Machine-learning estimates, not calculations

hexagonal CaAgP(10-10)/zircon-type yttrium orthovanadate (100) interface
functional: ML-r²SCAN+rVV10
work of interfacial separation: 0.81 J/m2

cubic Cu<sub>3</sub>Au(100)/cubic hafnium oxide (110) interface
functional: ML-r²SCAN+rVV10
remark: this method failed a lab check: work of separation
work of interfacial separation: 1.43 J/m2

vanadium nitride (110) covered by cobalt aluminide (110)
functional: ML-r²SCAN+rVV10
remark: this method has passed no lab check, and failed one on pairs that react
work of separation (WoS): 3.58 J/m2

cubic TiIr<sub>3</sub>(110)/hexagonal titanium(0001) interface
functional: ML-r²SCAN+rVV10
work of interfacial separation: 6.26 J/m2